- Fe$_{3}$Rh$_{4}$Ge (110) (space group #229): ML-GGA-PBEsol work function Φ 4.87 eV
- Li2ScReN4 (space group Pmn21): ML-r²SCAN average electron effective mass 2.09 m0
- interface of Hg$_{0.3125}$Cd$_{0.25}$Mg$_{0.4375}$S with AlSb, (001) orientation, at the in-plane lattice constant of InAs: ML-HSE06 with spin–orbit coupling (remark: this method failed a lab check) valence band step from the second layer to the first layer -1.49 eV
- Be$_{3}$N$_{2}$ (space group #194), Ge$_{\mathrm{Be}}$ defect: an ML model of the study of a defect (r2SCAN, against HSE06's band edges, with one trapped carrier's self-interaction removed) (remark: further charges may be stable) ΔE$_{f}$ of the defect at midgap under optimal growth conditions for its formation 4.06 eV
- Ca$_{5}$Ge$_{3}$/InGaP$_{2}$(001) Schottky junction: ML-r²SCAN γ$_{int}$ -0.72 J m⁻²
- Fm-3m ZrB$_{12}$(111)/P2$_{1}$ Te$_{2}$O$_{5}$(001) interface: ML-r2SCAN+rVV10 with HSE06 band edges (remark: this method failed a lab check) barrier height Φ$_{Bn}$ 0.70 eV
- BaSi$_{6}$N$_{8}$ (space group #44), Va$_{\mathrm{N}}$ defect: ML-r2SCAN with HSE06 band edges (remark: further charges may be stable) ε(-1/0) − E$_{v}$ 3.76 eV
- AuO2 (space group Pnma), (112) surface: ML-r²SCAN E$_{surf}$ 0.46 J m⁻²
- Ac$_{4}$Sb$_{3}$ (110) (space group #220): ML-r2SCAN+rVV10 E$_{surf}$ 0.96 J m⁻²
- SrGaSn$_{5}$ (0001) (space group #160): ML-RPBE RPBE adsorption energy of CH$_{3}$ 0.82 eV
- a-Y$_{2}$O$_{3}$/GaAs stack: ML-r2SCAN with hybrid band edges, after melting in r2SCAN (remark: this method failed a lab check) electron injection barrier 1.66 eV
- ZrW2O8 (space group P213), Al on Zr's site: an ML model of the study of a defect (r2SCAN, against HSE06's band edges, with one trapped carrier's self-interaction removed) (remark: further charges may be stable) ΔE$_{f}$ of the defect at midgap under optimal growth conditions for its formation 0.99 eV
- SrZn(CO$_{3}$)$_{2}$ (space group #148): ML-r2SCAN+rVV10 predicted band-gap energy 4.68 eV
- Ta/ZnO(10-10) Schottky junction: ML-r²SCAN γ$_{int}$ -0.93 J m⁻²
- Ti$_{3}$MnO (space group #221): ML-r²SCAN enthalpy of formation -1.16 eV/atom
- Na$_{2}$Ag$_{2}$V$_{4}$O$_{11}$·2H$_{2}$O (space group #2): ML-r2SCAN+rVV10 enthalpy of formation -1.89 eV/atom
- P4/mmm FePt(001) on R-3m NaErS2(10-14), fit 2: ML-r2SCAN+rVV10 with HSE06 band edges (remark: this method failed a lab check; 4f levels left out) barrier height Φ$_{Bn}$ 0.74 eV
- KMg$_{15}$CuSb$_{10}$Cl$_{9}$ (space group #4): ML-r2SCAN+rVV10 predicted band-gap energy 0.05 eV
- Cu (space group Fm-3m), dilute Ti solute: ML-r²SCAN heat of solution ΔH$_{sol}$ from the pure element 0.26 eV
- MgGa2GeO6 (space group C2/m): ML-r²SCAN electronic contribution to the dielectric constant 3.45
- CuGeAsS (space group #160), C$_{\mathrm{As}}$ defect: ML-HSE06 (remark: further charges may be stable) ε(-1/0) − E$_{v}$ 0.05 eV
- single-layer SnSe$_{2}$ contacted by PdTe$_{2}$: ML-r2SCAN+rVV10 with HSE06 band edges (remark: this method failed a lab check) barrier height Φ$_{Bn}$ 0.17 eV
- ScCo/diamond(110) Schottky junction: ML-r²SCAN γ$_{int}$ 3.18 J m⁻²
- face-centered cubic Pt, isolated Si solute atom: ML-r²SCAN heat of solution ΔH$_{sol}$ from the pure element -1.40 eV